Estimates, from a fitted model

ML-estimated band gap [electron volts]:
CsYSe3O8: 4.59
BaInAlSe4 (barium indium aluminum selenide): 3.03
Se(BrO4)2: 3.87
Al0.69Ga0.31N: 4.98
Al0.37Ga0.63N (aluminum gallium nitride): 4.19
Mn0.08Hg0.92O (manganese mercury oxide): 2.07
LiAg3HfSe4 (lithium silver hafnium selenide): 1.91
Sn0.92In0.08Te2 (tin indium telluride): 0.44
KZn2TlBr2O3: 3.91
Zn0.76Mn0.24Te (zinc manganese telluride): 2.21
Al0.27CuGa1.73O4 (aluminum copper gallium oxide): 2.60
Ba0.75Sr0.25YSi4N7: 4.78
La2V2ClO9: 3.38
NaSbO2: 2.82
EuEr0.97Dy0.03CuS3 (No. 62): 1.88
Ba5(Co7O13)2: 1.00
Hg0.4Be0.6Te (mercury beryllium telluride): 1.51
LiAgIn2SnS6: 2.03
Nd2Ti2S2O5: 1.92
Na2KP (Fm-3m): 1.46
CsEuI3 (cesium europium iodide): 2.67
Fe2.66Al0.171K0.019O4 (iron aluminum potassium oxide): 2.18
Ba0.96Sr0.04AuBr5O15: 2.73
TlNd0.1Ga0.9O2 (thallium neodymium gallium oxide): 3.09